NiMgO2 (Pnnm); ML-hybrid DFT (HSE06); ΔE_f: -2.11 eV/atom
Ir5NiCr6 (Immm); ML-DFT (r2SCAN); ΔE_f: -0.18 eV/atom